ML-r²SCAN predicts that MnSr6N5 (space group P63/mcm) has a mh* (∥ c) of 14.8 m₀.